Surrogate-model predictions

CeO₂(111) (Fm3̄m)/BaS₃(101) (P4̄2₁m) junction; ML-r2SCAN+rVV10; work of separation: 0.62 J/m²
PtTe(0001) (R3̄m)/RbYS₂(0001) (R3̄m) junction; ML-r2SCAN+rVV10 (remark: this method failed a lab check: work of separation); work of separation: 0.36 J/m²
Li(111) (Im3̄m)/LuPO₄(110) (I4₁/amd) junction; ML-r2SCAN+rVV10 (remark: this method failed a lab check: work of separation); work of separation: 0.98 J/m²
Ta(100) (Im3̄m)/Bi(0001) (R3̄m) junction; ML-r2SCAN+rVV10; work of separation: 1.9 J/m²